A fitted model's guesses for materials that may not exist (not calculations).

We ran ML-DFT-HSE06 on triclinic SnNa2P9 (P1) and found that its estimated VBM–CBM gap is 1.48 eV.
When monoclinic PbFeF5 (P2_1/c) is calculated with ML-DFT-HSE06, the estimated VBM–CBM gap is 4.25 eV.
We ran ML-DFT-HSE06 on rhombohedral TlBrF2 (R-3m) and found that its estimated VBM–CBM gap is 2.03 eV.
We ran ML-DD-RSH-CAM with spin-orbit coupling on monoclinic BaSrSiS4 (Pm) and found that its estimated VBM–CBM gap is 4.88 eV.